Compound	Space group	Method	Modulus of rigidity (G) [GPa]
SrMn₃HfN₅	No. 12	ML-DFT-r2SCAN	75